Machine-learning estimates, not calculations

formula & symmetry & case & theory & remark & result \\
\hline
cubic Sc2O3 & Ia-3 & Ta_Sc-Zr_Sc pair & ML-HSE06 & - & pair binding energy (Ta_Sc(0) + Zr_Sc(+1) → Ta_Sc–Zr_Sc(+1)) 0.2 eV \\
beta-Ga2O3 & C2/m & 1NN complex of interstitial K with F occupying one O site & ML-estimated HSE06 & - & stabilization energy of the pair in F_O(+1) + K_i(+1) → F_O–K_i(+2) -0.36 eV \\
monoclinic HfO2 & P21/c & complex of Ta replacing a Hf atom and interstitial C & estimated HSE06 & shallow levels aren't counted & -1/-2 level below the conduction band minimum 0.78 eV \\
cubic BAs & F-43m & Zn on B's site next to interstitial vanadium (V, which isn't a vacancy) & surrogate DFT-HSE06 & - & complex binding energy for (Zn_B–vanadium_i)[0] formed from Zn_B[-1] + vanadium_i[+1] (energy released on pairing) 0.92 eV \\
wurtzite AlN & P63mc & first-neighbour pair formed by an interstitial Mn atom and one Ta atom in place of a host Al atom & ML-predicted HSE06 & shallow levels aren't counted & ε(+2/+1) − E_V 3.26 eV \\
ZrSiO4 & I41/amd & Br_O-Ca_Zr pair & ML-HSE06 & - & binding energy (Fermi level at mid-gap) 1.15 eV \\
diamond cubic Si & Fd-3m & interstitial Co next to interstitial Cr & ML-predicted HSE06 & - & binding energy (positive if they attract) (between neutral defects) 0.58 eV \\
TiO2 & - & Se on O moving with a neighbouring V_O with charge +2, anatase & ML-r2SCAN & - & activation energy for migration 2.16 eV \\
A-type La2O3 & - & Ge on La's site next to Mg on La's site & ML-predicted HSE06 & shallow levels aren't counted & charge transition level (0/-2) below the conduction band minimum 1.79 eV \\
2H-WS2 & - & Al on W's site next to N on S's site & surrogate HSE06 & - & binding energy (positive if they attract) (Al_W(-1) + N_S(-1) → Al_W–N_S(-2)) -0.24 eV \\
bulk hexagonal BN & - & complex of Fe occupying one B site and Be at a site normally held by B at nearest-neighbour separation & estimated HSE06 & shallow levels aren't counted & ε(+1/0) above the valence band maximum 0.21 eV \\
bixbyite In2O3 & - & N_O substitutional defect with Be occupying one In site as its nearest neighbour & ML-estimated HSE06 & - & reaction energy gain for Be_In(-1) + N_O(+3) → Be_In–N_O(+2) 2.83 eV \\
MgO & Fm-3m & C at a site normally held by Mg in the first coordination shell of B occupying one Mg site & surrogate HSE06 & - & binding energy (positive if they attract) (B_Mg(-1) + C_Mg(-2) → B_Mg–C_Mg(-3)) 4.15 eV \\
zinc-blende InP & - & interstitial Mo atoms carrying total charge +1 & estimated HSE06 & - & rate-limiting migration barrier 1.11 eV \\
tetragonal GeO2 & - & Ag-on-Ge substitution adjacent to interstitial H & surrogate HSE06 & - & binding energy (positive if they attract) (Ag_Ge(-3) + H_i(+1) → Ag_Ge–H_i(-2)) 1.8 eV \\
zinc-blende AlAs & - & Br_As-Be_i pair & ML-predicted HSE06 & shallow levels aren't counted & thermodynamic charge transition level (+2/+1) from the valence band 1.43 eV \\
wurtzite GaN & - & Sc replacing a Ga atom paired with a C atom at an interstitial site & estimated HSE06 & shallow levels aren't counted & position of the 0/-1 level above the VBM 2.79 eV \\
4H-SiC & - & substitutional B on the Si sublattice next to F substituting for C & ML-estimated HSE06 & - & association energy for B_Si(-1) + F_C(+1) → B_Si–F_C(0) 1.64 eV \\
HfSiO4 & I41/amd & Br hopping via vacancies, zircon-type, on O's site, paired with a vacancy of O, charge +3 & surrogate r2SCAN & - & migration barrier 3.28 eV \\
rutile SnO2 & - & B_Sn-Ga_Sn complex & ML-HSE06 & - & stabilization energy of the pair in B_Sn(0) + Ga_Sn(0) → B_Sn–Ga_Sn(0) 1.02 eV \\
HfZrO4 & Pc & Cd_Zr-Zn_Hf pair, an ordered alloy & ML-predicted HSE06 & shallow levels aren't counted & transition level above valence band (+2/+1) 0.29 eV \\
α-Al2O3 & - & complex of a single Ti atom replacing Al and an interstitial K atom at nearest-neighbour separation & ML-predicted HSE06 & - & binding energy for Ti_Al(-1) + K_i(+1) → Ti_Al–K_i(0) 0.94 eV \\
monoclinic ZrO2 & P21/c & In on Zr's site next to N on O's site & ML-estimated HSE06 & - & stabilization energy of the pair in In_Zr(-1) + N_O(+4) → In_Zr–N_O(+3) 1.44 eV \\
rhombohedral LaAlO3 & R-3c & interstitial lanthanum beside a tantalum atom occupying an aluminum site & ML-HSE06 & shallow levels aren't counted & +2/+1 charge-state transition energy above the VBM 4.6 eV \\